Estimates for ideal, clean interfaces

1. R-3c InBO3 (10-14) covered by R-3c InF3 (10-14): ML-estimated r²SCAN+rVV10 work of separation 2.2 J/m²
2. Fm-3m HfB12 (100) covered by Pm-3m MgPd (111): ML-estimated r²SCAN+rVV10 work of separation 3.1 J/m²
3. R-3c TeO3 (01-12) covered by Fm-3m DyH2 (110): ML-estimated r²SCAN+rVV10 (remark: this method failed a lab check: work of separation) work of separation 5.1 J/m²
4. R-3m TlSbTe2 (10-14) covered by Fm-3m Fe3Al (100): ML-estimated r²SCAN+rVV10 (remark: this method failed a lab check: work of separation) work of separation 2.4 J/m²
5. Fd-3m YNi2(100) on I4/mcm Ba3SiO5(001): ML-estimated r²SCAN+rVV10 (remark: this method failed a lab check: work of separation) work of separation 2 J/m²
6. P212121 BeO2H2 (001) covered by Pm-3m ScAl3 (100): ML-estimated r²SCAN+rVV10 (remark: this method failed a lab check: work of separation) work of separation 0.6 J/m²
7. P-3m1 SrZn2P2 (0001) covered by Pmmn Cu3Ge (001): ML-estimated r²SCAN+rVV10 (remark: this method failed a lab check: work of separation) work of separation 1.3 J/m²
8. P63/mmc AgAlO2 (11-20) covered by P-3m1 Ta2C (10-10): ML-estimated r²SCAN+rVV10 (remark: this method failed a lab check: work of separation) work of separation 3.5 J/m²
9. P63mc CdSe (10-10) covered by Fm-3m Ag (110): ML-estimated r²SCAN+rVV10 (remark: this method failed a lab check: work of separation) work of separation 1 J/m²
10. Sb (0001)/Y2Si2O7 (110) (thortveitite type) interface: ML-estimated r²SCAN+rVV10 (remark: this method failed a lab check: a work of adhesion's change between two substrates) work of separation 0.3 J/m²
11. Fm-3m InTe (111) covered by P6/mmm YGa2 (10-11): ML-estimated r²SCAN+rVV10 work of separation 1.2 J/m²
12. Pm-3n Nb3Sn (111) covered by P63/mmc Dy (10-11): ML-estimated r²SCAN+rVV10 work of separation 2.9 J/m²